# Neural-network predictions for materials that may not exist (not first-principles results)

| compound | functional | remark | ε(0) |
|---|---|---|---|
| a-Ti21.6Zn17.6O60.8 | ML-DFT-r2SCAN | a learned potential made the glass | 24 |
| a-Si–Hf–O–N (40.2 at.% Si, 1.2 at.% Hf, 10 at.% O and 48.6 at.% N) | ML-DFT-r2SCAN | a learned potential made the glass | 8 |